Learned estimates of DFT results for materials that may not exist (not simulated directly)

Q: What does ML-r2SCAN+rVV10 with HSE06 band edges give for I4/mmm TiAl3(112) on Pnma LaLuO3(100) (remark: this method failed a lab check)?
A: The Schottky barrier to the conduction band is 2.4 eV.

Q: What does ML-r2SCAN+rVV10 give for NaLi3Mg4Sb4 (space group P-43m)?
A: The predicted band-gap energy is 1.5 eV.

Task: estimate the ML-r2SCAN result for a Cu₂AlGe₂As₃Se₂(010) slab (space group Imm2).
Answer: electron work function 4.5 eV

Task: estimate the ML-r2SCAN with hybrid band edges result for the Si–amorphous B₀.₈Er₀.₂O₁.₅ interface (remark: a learned potential made the glass; this method failed a lab check; 4f levels left out).
Answer: conduction band discontinuity (insulator minus the semiconductor) 2.8 eV

Task: estimate the ML-B3LYP result for CdCuO₂ (space group R3̄m).
Answer: εs 11

Task: estimate the ML-r2SCAN result for a LiGa₂PN₄(211) slab (space group I4̄).
Answer: ionization energy 4.9 eV

Q: What does ML-r2SCAN give for HfTa₂Sn (space group P4₂/mmc)?
A: The formation energy is -0.1 eV atom⁻¹.

Task: estimate the ML-r2SCAN result for a Cu₂Hf₃O₇(110) slab (space group F4̄3m).
Answer: energy of adsorption of CH₃ (r²SCAN meta-GGA) 0.5 eV

Task: estimate the ML model of a dielectric-dependent hybrid+SOC result for a BaTiO₃/LaScO₃ heterostructure, coherently strained to (001)-oriented Ba₀.₅Pb₀.₅TiO₃ (remark: this method failed a lab check).
Answer: conduction band lineup (second layer measured from the first layer) 2.8 eV

Task: estimate the ML-r2SCAN result for C₁₂H₃₈B₄N₂O₆ (space group P1̄) (remark: without LO-TO splitting).
Answer: highest Γ-point phonon frequency 3353 cm⁻¹

Q: What does ML-r2SCAN give for ReTe₇O₁₆ (space group C2)?
A: The bulk elastic modulus is 36 GPa.

Q: What does ML-r2SCAN with HSE06's shift give for glassy Mg₄₅Sb₁₃Te₂₃S₁₉ (remark: a learned potential made the glass; this method failed a lab check)?
A: The predicted band gap energy by the Tauc method is 1.8 eV.

Q: What does ML-r2SCAN+rVV10 with HSE06 band edges give for a Ca vacancy defect in Ca₈Mg₄Te₃S₉ (space group C2/c) (in the growth that favours it most) (remark: further charges may be stable)?
A: The defect formation enthalpy with the Fermi energy at midgap is 0.5 eV.

Q: What does ML-r2SCAN give for the crystalline ScZr/amorphous HfO₂ interface (remark: a learned potential made the glass; this method failed a lab check)?
A: The effective work function (EWF) is 3.5 eV.

Q: What does ML-r2SCAN+rVV10 give for glassy Si₀.₉₁Al₀.₀₉O₀.₉₇₇N₀.₆₅₂ (remark: a learned potential made the glass)?
A: The density (d) is 2.7 g/cm^3.

Q: What does ML-r2SCAN give for Rh₅CuAu₂ (space group Immm)?
A: The modulus of rigidity is 79 GPa.

Task: estimate the ML-HSE06+SOC result for an In₀.₉₃₇₅Ga₀.₀₆₂₅P/InP heterostructure, coherently strained to (001)-oriented GaAs (remark: this method failed a lab check).
Answer: valence band lineup (first layer measured from the second layer) 0.0 eV

Q: What does ML-r2SCAN+rVV10 give for Pm-3m Ca3BiN(110) on Pm-3m CsPbCl3(100) (remark: this method failed a lab check)?
A: The work of separation is 1.0 J m-2.

Q: What does ML-r2SCAN with HSE06 band edges give for the interface between IrO₂ and c-BN (001) (remark: this method failed a lab check)?
A: The Schottky barrier to the conduction band is 4.4 eV.

Task: estimate the ML-HSE06 result for NaCaAs₃O₉ (space group P1̄).
Answer: optical permittivity ε_opt 2.8

Task: estimate the ML-r2SCAN+U result for KNiPO₄ (space group Imma).
Answer: predicted band-gap energy 3.8 eV

Task: estimate the ML-r2SCAN+U result for Zn₂FeVGe₂O₈ (space group Pmma).
Answer: predicted band-gap energy 1.0 eV

Task: estimate the ML-r2SCAN result for glassy Si₀.₈₈Y₀.₁₂O₁.₇₁₆N₀.₁₄₉ (remark: a learned potential made the glass).
Answer: formation energy -2.8 eV atom⁻¹

Q: What does ML-r2SCAN give for a RbSnBr₂F(001) slab (space group P2₁/m)?
A: The E_surf is 0.1 J m-2.